These calculated values have been blurred a little, so none is exact.

For reference, the approximate r2SCAN (Ansatz, on a learned potential's structure, mesh ang: 32) segregation energy per point defect for a Σ9(114) GB in molybdenum containing a monovacancy at the small-volume site is about -3.45 eV.
The approximate r²SCAN prediction for the pairing energy (positive = bound) for (O_N–V_N) (q = +2) from O_N (q = +1) + V_N (q = +1) of oxygen at the nitrogen position next to the nitrogen vacancy in wurtzite GaN (P6₃mc, No. 186) is -0.36 eV.
Approximate LDA (VASP, on a learned potential's structure) predicts the segregation energy per point defect for the Mo Σ5(310) grain boundary with O at interstitial site 1 to be -1.72 eV.
For the trap depth Ec − Et (0/-) for the arsenic vacancy in cubic BAs (F4̄3m, No. 216) (remark: v_As(0) can rearrange into a lower defect; v_As(-1) can rearrange into a lower defect), the approximate HSE value is about 0.5 eV.
Our approximate HSE estimate of the 2D migration barrier in the (1̄ 0 2) plane for migration of the sodium interstitial in monoclinic HfO₂ (P2₁/c, No. 14, 1+ charge state) is about 3.0 eV.
For migration of the gallium interstitial in orthorhombic YF₃ (Pnma, No. 62, 3+ charge state), approximate r²SCAN gives the upper bound to the energy barrier for migration in three dimensions as 2.3 eV.
The value we adopt for the approximate HSE trap level Et − Ev (0/-) of a substitutional platinum impurity next to the carbon interstitial in Si-I (remark: Pt_Si–C_i(0) can rearrange into a lower defect; the host may rearrange around Pt_Si–C_i(0); Pt_Si–C_i can rearrange into a lower defect) is 0.6 eV.
For the barrier height for electrons going from In₀.₄₃₇₅Al₀.₅₆₂₅P to Al₀.₁₂₅Ga₀.₈₇₅As of In0.4375Al0.5625P/Al0.125Ga0.875As on GaAs(001), approximate HSE06+SOC yields about -0.27 eV.
The short answer is that the approximate r2SCAN with HSE06 band edges EF − Ev at the interface for an YB₂ contact on Ge(111) (remark: this method failed its lab check) is -0.14 eV.
Density functional theory with approximate HSE06 (Ansatz, on a learned potential's structure, mesh ang: 32) puts the segregation energy per point defect for a Σ3(111) tungsten grain boundary with hydrogen segregated to interstitial site 1 at -1.4 eV.
What does approximate r2SCAN+rVV10 with HSE06 band edges give for the barrier height for electrons going from MgO to Cu₂GeS₃ of Cc Cu2GeS3(010) on Fm-3m MgO(100)? -3.26 eV.
Approximate r²SCAN highest saddle-point energy for solute jumps for S migration by the vacancy mechanism in SnO (P4/nmm, tetragonal, on O's site, paired with a vacancy of O, charge +2): about 0.12 eV.
